Machine-learning estimates, not calculations

estimated r2SCAN+rVV10 predicts that cubic GaSb(110) with a fcc Au(111) overlayer (remark: this method failed a lab check: work of separation) has a work of separation of 1.25 J/m².